Estimated by a model fitted to DFT

At the ML-HSE06 level, the nearest-neighbour configuration of Ga at a site normally held by Zr and Ba substituting for Zr in monoclinic ZrO2 shows a defect-pair binding energy for Ba_Zr(0) + Ga_Zr(-1) → Ba_Zr–Ga_Zr(-1) of 1.66 eV.
At the estimated HSE06 level, the Si_F-Zn_Ca complex in fluorite CaF2 shows an equilibrium binding energy at mid-gap of 2.18 eV.
According to ML-predicted HSE06, carbon at an oxygen site next to lutetium replacing a lanthanum atom in hexagonal La2O3 has an association energy for C_O(-1) + Lu_La(0) → C_O–Lu_La(-1) of 0.18 eV.
According to ML-HSE06, the nearest-neighbour configuration of a single S atom replacing Ge and a single P atom replacing Ge in germanium has a binding energy of the neutral pair of 0.92 eV.